Estimates for ideal, clean interfaces

Q: What does ML-predicted r2SCAN+rVV10 give for P6/mmm TaB2(0001) on Fddd TiGe2(111)?
A: The work of separation (WoS) is 3.81 J m-2.

Q: What does ML-predicted r2SCAN+rVV10 give for an I4/mmm TaNi$_2$(110)/Cmcm ZrSi(010) stack?
A: The work of separation (WoS) is 3.81 J m-2.

Q: What does ML-predicted r2SCAN+rVV10 give for an Immm Ti$_3$B$_4$(001)/I4/mmm Bi$_2$O$_2$Te(112) stack (remark: this method failed a lab check: work of separation)?
A: The work of separation (WoS) is 2.7 J m-2.

Task: estimate the ML-predicted r2SCAN+rVV10 result for a P$\bar{6}$m2 MoP(0001)/I4/mmm KAgO(110) stack (remark: this method failed a lab check: work of separation).
Answer: work of separation (WoS) 1.79 J m-2

Q: What does ML-predicted r2SCAN+rVV10 give for Nb(110) on V2O5(001) (shcherbinaite structure) (remark: this method failed a lab check: a work of adhesion's change between two substrates)?
A: The interfacial cleavage energy is 3.31 J m-2.

Task: estimate the ML-predicted r2SCAN+rVV10 result for a P6$_3$/mmc Ho(10$\bar{1}$0)/Cmc2$_1$ Si$_2$N$_2$O(100) stack (remark: this method failed a lab check: work of separation).
Answer: work of separation (WoS) 3.78 J m-2

Q: What does ML-predicted r2SCAN+rVV10 give for a R32 Ni$_3$S$_2$(10$\bar{1}$1)/Fm$\bar{3}$m SrF$_2$(110) stack (remark: this method failed a lab check: work of separation)?
A: The work of separation (WoS) is 0.53 J m-2.

Q: What does ML-predicted r2SCAN+rVV10 give for a P6$_3$/mmc Hf(10$\bar{1}$0)/Fm$\bar{3}$m VH$_2$(110) stack?
A: The work of separation (WoS) is 3.47 J m-2.